At the ML-r2SCAN level, Mg₃Bi₂O₆ in C2/m shows an electronic contribution to the dielectric constant of 4.32. At the ML-HSEsol level, V₃Li₆Na₃Se₈S₄ in C2/c shows an electronic contribution to the dielectric constant of 4.65. According to ML-r²SCANh, Ga₂InN₃ in P6₃mc has an electronic contribution to the dielectric constant of 5.89. According to ML-HSE06, CaBr₂ in P3̄m1 has an electronic contribution to the dielectric constant of 3.01. According to ML-HSE06, Ba₃TeO₄ in Pmn2₁ has an electronic contribution to the dielectric constant of 3.80. According to ML-r²SCAN+U and HSE06, Ti₂VCaO₇ in I4/m has an electronic contribution to the dielectric constant of 4.60. According to ML-r2SCAN, Mg₄TeS₃ in P4̄3m has a clamped-ion permittivity ε∞ computed with the r2SCAN functional of 4.16. According to ML-r2SCAN, RuS₂ in Pa3̄ has an electronic contribution to the dielectric constant of 14.1. According to ML-r2SCAN, HfMg₃Ca₆Li₂S₁₂ in Cm has a clamped-ion permittivity ε∞ computed with the r2SCAN functional of 4.93. According to ML-HSE06, CoSrOS in P6₃mc has an electronic contribution to the dielectric constant of 4.55. At the ML-HSE06 level, SrCaBeP2 in Pmmn shows an electronic contribution to the dielectric constant of 7.47. According to ML-r2SCAN, CdSnSiO₄ in Pnma has an electronic contribution to the dielectric constant of 4.00. According to ML-r2SCAN, Mo₂VS₄ in C2/m has a clamped-ion permittivity ε∞ computed with the r2SCAN functional of 14.9. At the ML-HSE06 level, BiTiCdCoO₆ in R3 shows an electronic contribution to the dielectric constant of 6.01. According to ML-r2SCAN, In₅Cu₂Rb₄Tl₄Na₅S₂₀ in I4̄ has a clamped-ion permittivity ε∞ computed with the r2SCAN functional of 5.47. According to ML-HSE06, CuC₂Se₂O₆F₆ in P1̄ has an electronic contribution to the dielectric constant of 2.49. According to ML-r2SCAN, Ce₃La₆N₁₀ in R3m has a clamped-ion permittivity ε∞ computed with the r2SCAN functional of 9.2. At the ML-HSE06 level, Co₂Fe₂SrBaO₈ in P2₁/c shows an electronic contribution to the dielectric constant of 4.34. At the ML-r2SCAN level, NbLiRb₂Se₄ in Fddd shows a clamped-ion permittivity ε∞ computed with the r2SCAN functional of 4.03. At the ML-r²SCANh level, Ti₂ZrTl₄O₈ in C2/m shows an electronic contribution to the dielectric constant of 4.97. According to ML-r²SCAN+U+rVV10 and HSE06, Mo₄Cs₃FrBr₁₂ in Immm has an electronic contribution to the dielectric constant of 3.62. At the ML-HSE06 level, Ba5Ru3O12 in Pnma shows an electronic contribution to the dielectric constant of 5.36. At the ML-r²SCAN+U and HSE06 level, K2MoO2(BO3) in Cmcm shows an electronic contribution to the dielectric constant of 2.97. According to ML-r²SCAN and r²SCAN+rVV10, SnDyNaS₄ in P2₁2₁2₁ has an electronic contribution to the dielectric constant of 5.17. At the ML-r2SCAN level, NdAlO3 in R-3c shows a clamped-ion permittivity ε∞ computed with the r2SCAN functional of 4.26. According to ML-r²SCAN+U, LiMgGeOsO₆ in Pnn2 has an electronic contribution to the dielectric constant of 5.43. According to ML-r2SCAN, double perovskite WZnSr₂O₆ in P2₁/c has an electronic contribution to the dielectric constant of 4.43. According to ML-r²SCAN and r²SCAN+rVV10, NiCu₂AlBe₄Se₈ in Cmcm has an electronic contribution to the dielectric constant of 8.3. According to ML-HSE06, Fr₂Cu₂S₃O₁₂ in P2₁3 has an electronic contribution to the dielectric constant of 2.70. According to ML-HSE06, CsAs₂Te₄ in P1̄ has an electronic contribution to the dielectric constant of 9.5. At the ML-HSE06 level, UK₂SiO₆ in P31c shows an electronic contribution to the dielectric constant of 2.92. At the ML-HSE06 level, ScSr₂SbO₆ in C2/m shows an electronic contribution to the dielectric constant of 3.72.